# Estimates from a network trained on simulations for materials that may not exist (not calculations)

formula & symmetry & functional & shear modulus [GPa] \\
\hline
BaMgO$_8$P$_2$Sr & P$\bar{4}$ & ML-r2SCAN+U & 29.8 \\